{"formula": "Al2B", "sg": "Pbcn", "xc": "ML-r²SCAN", "density [g cm⁻³]": 2.78}